According to ML-DFT (r2SCAN), a Mo3Ti gate electrode on amorphous Al2O3 (remark: a learned potential made the glass; this method failed a lab check) has an EWF of 3.91 eV.